Surrogate-model predictions

ML-predicted HSE06 predicts that a Sn atom occupying a Hf site next to a vacant O site in ferroelectric orthorhombic HfO2 has a binding energy (positive if they attract) (between neutral defects) of 1.54 eV.